Estimates from a network trained on simulations for materials that may not exist:

At the ML-r2SCAN level, Li2ZrMoN4 in Pmn21 shows a predicted VBM–CBM gap of 2.39 eV.
At the ML-r2SCAN level, Ga4Mo3Ru in No. 123 shows a predicted VBM–CBM gap of 0.00 eV.
According to ML-r2SCAN, Ca4IrIn in C2/c has a predicted VBM–CBM gap of 0.00 eV.
According to ML-r²SCAN+D4, Li2MoS4 in No. 121 has a predicted VBM–CBM gap of 1.61 eV.